A fitted model's guesses for real and hypothetical materials (not calculations):

Crystal	Space group	System	Method	Remark	Result
Cr5 O24 P6 Sr2	No. 2	-	ML-r2SCAN+rVV10	-	cohesive energy (E_coh) 5.68 eV per atom
Li2Pd4In3Sn	P-3	-	ML-r2SCAN	-	smallest eigenvalue of the unscreened plasma frequency tensor 5.19 eV
Co3 Cu3 Fe6 Ta8 Zn2	No. 44	-	ML-r2SCAN	-	spin polarization of the density of states at the Fermi level -4 %
Cr1 F6 Na1	No. 148	-	ML-r2SCAN+U	-	mh* (DOS) 13.7 m_e
VCrRuGa	F-43m	-	ML-r2SCAN	-	absorption cross section per unit volume of a small sphere in water from 700 to 1350 nm 3.24 μm²/μm³
LaPtGaAl2	Imm2	-	ML-r2SCAN	-	ε″ (interband, 0.75 eV) 39.3
F-43m InAs(100) with a Fm-3m TiN(100) overlayer	-	-	ML-r2SCAN+rVV10	-	interface dipole -1.36 eV
Co2 O9 Sr3 Te1	No. 12	-	ML-r2SCAN+U+rVV10	-	energy of the lowest non-ferromagnetic order relative to the ferromagnetic state -75 meV per magnetic atom
Cu1 Mg4 Ni1 Zn2	No. 38	-	ML-r2SCAN	-	bulk modulus under hydrostatic loading 67 GPa
Co1 Ga1 Se1	No. 198	-	ML-r2SCAN	-	universal anisotropy index A^U 0.070
Al2Ba	P63/mmc	-	ML-r2SCAN	-	ε″ (interband, 2 eV) 18.1
Pt3 S10 Se2 Y8	No. 225	-	ML-r2SCAN	-	P-wave velocity VP 4.77 km/s
CsKSiH4	R-3m	-	ML-r2SCAN+rVV10	-	valence-band hole effective mass within the ab plane 1.21 m_e
NbRhZn	P-62m	-	ML-r2SCAN	-	C13 153 GPa
Ca1 La2 O4	No. 227	nitrogen atom occupying an oxygen lattice site, in the growth regime where the defect forms most readily	ML-r2SCAN with HSE06 band edges	further charges may be stable	charge-state 0 formation energy (EF at the VB maximum) 1.84 eV
Na5 Sc1 Zn7	No. 44	-	ML-r2SCAN	-	ε″ (interband, 1.5 eV) 20.7
AgF3	C2/c	at 300 K	ML-r2SCAN+U	-	percent of heat-carrying phonon scattering due to four-phonon processes 19.6
Br6 Li2 Rb1 Sb1	No. 146	-	ML-r2SCAN+rVV10	-	valence-band hole effective mass within the ab plane 7.5 m_e
Al1 Au2 In3	No. 115	-	ML-r2SCAN	-	absorptive part ε2 of the interband dielectric function averaged from 800 to 2500 nm 22.7
F-43m GaAs(110) with a Pa-3 CoS2(100) overlayer	-	-	ML-r2SCAN+rVV10	-	interface dipole 0.03 eV
magnesium metastannate	No. 15	antimony atom occupying a tin lattice site, in the growth regime where the defect forms most readily	ML-r2SCAN with HSE06 band edges	further charges may be stable	charge-state -1 formation energy (EF at the VB maximum) 4.40 eV
Mn2 Na3 O6 Sb1	No. 12	-	ML-GW (G₀W₀@r2SCAN)	-	predicted SOC-corrected band gap 2.95 eV
Ag2 Al1 In1 Se4	No. 82	tin atom occupying an indium lattice site	ML-r2SCAN+rVV10 with HSE06 band edges	further charges may be stable	charge-state transition level (+1/0) under the CBM 0.24 eV
HfCuGe	I4/mmm	-	ML-r2SCAN	-	imaginary part of the dielectric constant at a wavelength of 633 nm 17.6
Cs3 I5 Mn1	No. 140	-	ML-r2SCAN+U+rVV10	-	MFA critical temperature Tc 2.8 K
Li1 Mg1 Pt1 Sn1	No. 216	-	ML-r2SCAN	-	ε″ (interband, 0.75 eV) 10.3
Al3 Cu1 Hg2 Ho9 S21	No. 49	-	ML-r2SCAN	-	P-wave velocity VP 4.40 km/s
Cu1 Nb2 Pt1	No. 123	-	ML-r2SCAN	-	density of states at the Fermi energy 0.656 per eV per atom
Mn2 Se4 Y1	No. 63	-	ML-r2SCAN+D4	-	absolute value of the spin polarization at EF 95.6 %
Ge4 Pd1 Rh1	No. 166	-	ML-r2SCAN	-	square root of the mean-square Fermi velocity 8.6 ×10⁵ m/s
Ba2 Ga1 In1	No. 11	-	ML-r2SCAN	-	spin-orbit-corrected cohesive energy E_coh 2.78 eV per atom
Fe2 Pd6 Si1	No. 189	-	ML-r2SCAN	-	bulk resistivity times mean free path along the axis where the product is largest 19.1 ×10⁻¹⁶ Ω m²